ML estimates for real and hypothetical materials (not simulated directly).

We ran ML-r2SCAN+rVV10 on monolayer SnSe on Y(0001) and found that its rigid work of separation is 3.9 J m⁻².
When monoclinic Ti6Mg2La3CaO16 (001) in #6 is calculated with ML-r2SCAN+U+rVV10, the surface energy is 1.5 J m⁻².
When Si(110) with an YNi3 overlayer is calculated with ML-r2SCAN with HSE06 band edges (remark: this method failed a lab check), the φ_Bn is 0.4 eV.
We ran ML-r2SCAN+rVV10 with HSE06 band edges on a film of HfSi(110) on RbDyS2(0001) (remark: this method failed a lab check; 4f levels left out) and found that its φ_Bn is 2.9 eV.
When the La0.9Hf0.1O1.13N0.28/GaN insulator-semiconductor interface is calculated with ML-r2SCAN with hybrid band edges (remark: a learned potential made the glass; this method failed a lab check), the ΔE_c (La0.9Hf0.1O1.13N0.28 relative to GaN) is 1.0 eV.
When hexagonal W3C2 in #189 is calculated with ML-r2SCAN, the G is 199 GPa.
We ran ML-r2SCAN on a-H42N12O13Si33 (mass density 2.318 g cm⁻³) (remark: a learned potential made the glass) and found that its low-frequency dielectric constant is 6.8.
We ran ML-r2SCAN+U on cubic Rh2CoO4 in #227 (at 300 K) and found that its lattice thermal conductivity κ_pure of isotopically pure material is 65 W/m·K.
When hexagonal La5Zn2AsPd2S8 in #174 is calculated with ML-r2SCAN+rVV10, the G is 35 GPa.
When orthorhombic Sn2NiSc3 in #42 is calculated with ML-r2SCAN, the incompressibility is 84 GPa.
We ran ML-r2SCAN with HSE06 band edges on Na on AlN(0001) (remark: this method failed a lab check) and found that its φ_Bn is 1.7 eV.
When Ca3Sb in P4/nmm is calculated with ML-r2SCAN, the predicted band gap E_g is 0.0 eV.